Estimates for ideal, clean interfaces

## Pnma PtSi(100) on R-3m NaYS2(0001)
ML-estimated r2SCAN+rVV10 results
remark: this method failed a lab check: work of separation
ideal work of separation: 0.8 J m⁻²

## hexagonal Co(10-10)/Mg(10-11) interface
ML-estimated r2SCAN+rVV10 results
ideal work of separation: 2.7 J m⁻²

## Mo2GaC(10-10)/InS(010) interface
ML-estimated r2SCAN+rVV10 results
remark: this method failed a lab check: work of separation
ideal work of separation: 1.1 J m⁻²

## Al(001) on NiGe(111) (MnP structure)
ML-estimated r2SCAN+rVV10 results
remark: this method has passed no lab check, and failed one on pairs that react
ideal work of separation: 2.1 J m⁻²

## Pm-3m ZrRu(100) on F-43m Li2AgSb(100)
ML-estimated r2SCAN+rVV10 results
remark: this method failed a lab check: work of separation
ideal work of separation: 2.4 J m⁻²

## bcc W(100)/FeSn(10-10) interface
ML-estimated r2SCAN+rVV10 results
ideal work of separation: 3.4 J m⁻²

## Cs2TeBr6(111)/BaF2(111) interface
ML-estimated r2SCAN+rVV10 results
ideal work of separation: 0.3 J m⁻²

## Ir(100)/Si(111) interface
ML-estimated r2SCAN+rVV10 results
remark: this method failed a lab check: work of separation
ideal work of separation: 4.6 J m⁻²

## Fm-3m La(111) on Pm-3m ErMg(100)
ML-estimated r2SCAN+rVV10 results
ideal work of separation: 1.9 J m⁻²

## AgAlO2(10-10)/AlInP2(100) [zincblende (110)] interface
ML-estimated r2SCAN+rVV10 results
ideal work of separation: 1.1 J m⁻²

## Fm-3m ZrB12(110) on Fm-3m Co(110)
ML-estimated r2SCAN+rVV10 results
ideal work of separation: 5.2 J m⁻²

## tetragonal HfO2(001)/PbClF(001) interface
ML-estimated r2SCAN+rVV10 results
ideal work of separation: 0.3 J m⁻²